| Crystal | Space group | Theory | Remark | Result |
|---|---|---|---|---|
| glassy C53Zr38H9 (density 1.807 g/cm³) | - | ML-r2SCAN+rVV10 | a learned potential made the glass | modulus of elasticity 127 GPa |
| glassy ZnO-SnO2-In2O3-SiO2 (molar ratio 68.1:14.9:6.4:10.6) | - | ML-r2SCAN+rVV10 | a learned potential made the glass | mass density 5.63 g/cm3 |
| P-3m1 Nd2O2Se(01-11) on Pm-3m KHgF3(100) | - | ML-r2SCAN+rVV10 | this method failed a lab check | work of separation W_sep 1.51 J/m² |
| ZnIn3AsSe4 | P1 | ML-r2SCAN+rVV10 | - | electron effective mass 0.130 m0 |